Values estimated by a neural network (not calculations)

compound	space group	method	absorption cross section per unit volume of a small sphere in water from 400 to 700 nm [μm²/μm³]
Mg2Pt2Zn	P4/mbm	ML-r2SCAN	20.4